Surrogate-model predictions for possibly hypothetical materials (not simulated directly).

compound	method	shortest distance across [Å]
Y2SiO5(10-1) (C2/c) with a BiOCl(001) (P4/nmm) overlayer	ML-r2SCAN+rVV10	2.6
GeO2(100) (P42/mnm) with a PtCoO2(0001) (R-3m) overlayer	ML-r2SCAN+rVV10	2.0
SiC2N4(111) (Pn-3m) with a TmIn3(100) (Pm-3m) overlayer	ML-r2SCAN+rVV10	2.3
BaZrN2(001) (P4/nmm) with a V2AlC(0001) (P63/mmc) overlayer	ML-r2SCAN+rVV10	2.4
KI(100) (Fm-3m) with a ZrSiO4(100) (I41/amd) overlayer	ML-r2SCAN+rVV10	2.7
Na2Te(111) (Fm-3m) with an Au(110) (Fm-3m) overlayer, coincidence cell 2	ML-r2SCAN+rVV10	2.8
Te3SeO8(001) (P-1) with a Cu2HgSiTe4(001) (I-42m) overlayer	ML-r2SCAN+rVV10	2.1
CoAsS(010) (Pca21) with a BaWO4(001) (I41/a) overlayer	ML-r2SCAN+rVV10	2.2
AlP(111)A (F-43m) with a GeSe(100) (Pnma) overlayer, coincidence cell 2	ML-r2SCAN+rVV10	2.4
P3121 GeO2(10-10) on Cmcm HfSi2(010)	ML-r2SCAN+rVV10	1.9
AlSb(110) (F-43m) with a HfSe3(001) (P21/m) overlayer	ML-r2SCAN+rVV10	2.5
AlSb(110) (F-43m) with a PdGe(011) (Pnma) overlayer	ML-r2SCAN+rVV10	2.5
Ba3In2O6(001) (I4/mmm) with an YSi2(10-11) (P6/mmm) overlayer	ML-r2SCAN+rVV10	1.7
K2S(111) (Fm-3m) with a NbN(100) (Fm-3m) overlayer	ML-r2SCAN+rVV10	2.7
Ag3PS4(100) (Pmn21) with a CaAg(010) (Cmcm) overlayer	ML-r2SCAN+rVV10	2.6
MgF2(110) (P42/mnm) with a Sc4C3(110) (I-43d) overlayer	ML-r2SCAN+rVV10	2.1
F-43m ZnSe(110) on Cmce FeSi2(201)	ML-r2SCAN+rVV10	2.3
Fddd TiGe2(010) on P21/m PbTi3O7(001)	ML-r2SCAN+rVV10	1.9
P3121 Te(10-10) on Im-3m Ir3Ge7(100)	ML-r2SCAN+rVV10	2.6
Cmcm InI(010) on 4H SiC(11-20)	ML-r2SCAN+rVV10	2.4
Si(110) (Fd-3m) with a Cr3C2(001) (Pnma) overlayer	ML-r2SCAN+rVV10	2.2
CeO2(110) (Fm-3m) with a LaSn3(110) (Pm-3m) overlayer	ML-r2SCAN+rVV10	2.2
AlInP2(100) (P-4m2) [zincblende (110)] with a Rb2PtCl6(111) (Fm-3m) overlayer	ML-r2SCAN+rVV10	2.3
Pm-3m ErMg(100) on Fddd NbGe2(111)	ML-r2SCAN+rVV10	2.7
Ca4Al6O13(100) (I-43m) with a Pb2ZrTiO6(100) (I4mm) [perovskite (110)] overlayer	ML-r2SCAN+rVV10	1.8
LaSb(110) (F-43m) with a WB(001) (I41/amd) overlayer	ML-r2SCAN+rVV10	2.5
RbTbS2(10-14) (R-3m) with a PtCoO2(0001) (R-3m) overlayer	ML-r2SCAN+rVV10	2.3
NbN(100) (Fm-3m) with an Ir(110) (Fm-3m) overlayer	ML-r2SCAN+rVV10	2.2
KCl(110) (Fm-3m) with a SrCl2(111) (Fm-3m) overlayer, coincidence cell 2	ML-r2SCAN+rVV10	3.0
Rh(111) (Fm-3m) with an InPS4(100) (I-4) overlayer	ML-r2SCAN+rVV10	2.2
P-3m1 Ge2Sb2Te5(0001) on C2/c VS4(11-1)	ML-r2SCAN+rVV10	3.4
Ca4As2O(101) (I4/mmm) with a CuBS2(103) (I-42d) overlayer	ML-r2SCAN+rVV10	2.1